Estimates, from a fitted model

Columns: ML-estimated highest zone-center phonon frequency [THz]; ML-estimated compression modulus [GPa]; ML-estimated thermal conductivity κ [W/m·K]
Mo0.046Ta0.874P 12.9 213 11.9
Na2Cu(SO4)2 38.2 36.9 2.72
F3KRb 10.6 24.2 1.43
K2MgC4O4 56.1 43.5 2.62
NbNiSe5 9.58 46.2 4.71
K6Pr2Ga2Ni3O12 21.4 76 1.77
KAuGe0.1Si1.9 15.8 40.6 2.02
Bi2Te0.97S0.03Se2 5.21 42.0 0.85
Nb0.5Zr0.5O 17.8 199 20.0
P-3m1 Na2PtN2 23.6 64 6.7
ZnBr 8.11 18.8 3.25
CsBiC2 41.3 23.5 6.1
Cu3TeBrO3 18.0 45.0 0.91
ZnZrN2 20.7 174 7.4
Ba2TeSn3 4.34 34.7 5.7
Cs3P2Cl9 12.3 11.8 0.51
P2_1/m PrY3Se6 7.04 64 1.21
MnErS3 10.3 73 1.52
Cs2SiH6 58.6 11.8 1.16
ordered Al0.75In0.25N (P6_3mc) 23.3 180 21.3
P2_1/c IOTe2 16.6 24.2 1.30
MnB6 30.8 227 29.0
ZnSn0.5Ge0.5As2 8.01 67 5.3
CaMg(TlO3)2 18.5 136 3.21